Estimated by a model fitted to DFT

formula	theory	remark	work of separation (WoS) [J/m²]
cobalt aluminide (110) [Pm-3m]/indium phosphide (100) [F-43m] stack	surrogate r2SCAN+rVV10	this method failed a lab check: work of separation	2.47
C2/c BiVO4(110) on Fm-3m KBr(100)	surrogate r2SCAN+rVV10	-	0.35
molybdenum dioxide (10-1) [P2_1/c]/selenium(10-10) [P3_121] stack	surrogate r2SCAN+rVV10	this method failed a lab check: work of separation	0.31
aluminum(110) [Fm-3m]/silver(110) [Fm-3m] stack	surrogate r2SCAN+rVV10	-	2.34
titanium monoxide (20-1) [C2/m]/AuZn(100) [Pm-3m] stack	surrogate r2SCAN+rVV10	-	2.42
Pnnm In4Te3(010) on P21/m ZrS3(001)	surrogate r2SCAN+rVV10	-	0.21
ThRh3(110) [Pm-3m]/LaGa2(10-11) [P6/mmm] stack	surrogate r2SCAN+rVV10	-	3.68
Mo3Ge(111) [Pm-3n]/thallium bismuth sulfide (0001) [R-3m] stack	surrogate r2SCAN+rVV10	this method failed a lab check: work of separation	1.68
Fm-3m NdTe(100) on Pmmn CuTe(001)	surrogate r2SCAN+rVV10	-	0.83
YAg(110) [Pm-3m]/indium antimonide (110) [F-43m] stack	surrogate r2SCAN+rVV10	this method failed a lab check: work of separation	1.65
PdCoO2(0001) [R-3m]/gallium selenide (0001) [P-6m2] stack	surrogate r2SCAN+rVV10	this method failed a lab check: work of separation	1.82
dicobalt silicide (001) [Pnma]/Nb3Pt(100) [Pm-3n] stack	surrogate r2SCAN+rVV10	-	4.67